A fitted model's guesses for known or invented materials

Sr6NiCu (P-31c)
functional: ML-r2SCAN
modulus of elasticity in shear: 9 GPa

KFr4Cl5 (Cc)
functional: ML-r²SCAN+rVV10
valence-band hole effective mass: 6 m_0

ZnGaAlTe3S (P1)
functional: ML-r²SCAN+rVV10
remark: without LO-TO splitting
top zone-centre optical mode: 395 1/cm

V4Mo3Cr2 (C2/m)
functional: ML-r2SCAN
modulus of elasticity in shear: 76 GPa

Cd2Ge2AsP3 (C2), phosphorus vacancy (V_{P})
functional: ML-DD-RSH-CAM
remark: further charges may be stable
transition level ε(-1/0) measured from the VBM: 0.6 eV

La2RuAgC (Amm2), (120) surface
functional: ML-r2SCAN
workfunction: 2.7 eV

Y2Ag2Cd (C2/m)
functional: ML-r2SCAN
modulus of elasticity in shear: 20 GPa

fcc Au(111) deposited on rhombohedral BaSiF6(10-10)
functional: ML-r²SCAN+rVV10 with HSE06 band edges
remark: this method failed a lab check
n-type Schottky barrier height: 4.7 eV

Cs2Ag5NiSe6 (P3)
functional: ML-r2SCAN
incompressibility: 32 GPa

amorphous Ge25Se56Te19
functional: ML-r²SCAN+rVV10
remark: a learned potential made the glass
density: 4.5 g/cc

PbMoO4 (I41/a), (101)-oriented surface
functional: ML-r²SCAN+U
ionisation energy: 6.3 eV

MgHgSe2 (P3m1), interstitial Se, in the growth that favours it most
functional: ML-r²SCAN+rVV10 with HSE06 band edges
remark: further charges may be stable
E_form (EF at midgap): 1.3 eV

non-crystalline In50Te50
functional: ML-r²SCAN+rVV10
remark: a learned potential made the glass
density: 5.6 g/cc

Nb3As (P42/n)
functional: ML-r2SCAN
modulus of elasticity in shear: 69 GPa

non-crystalline TiO2-ZrO2-SrO (molar ratio 50:42:8)
functional: ML-r2SCAN
remark: a learned potential made the glass
static dielectric constant ε0: 25

non-crystalline S71As21Sb8
functional: ML-r²SCAN+rVV10
remark: a learned potential made the glass
Young's modulus: 14 GPa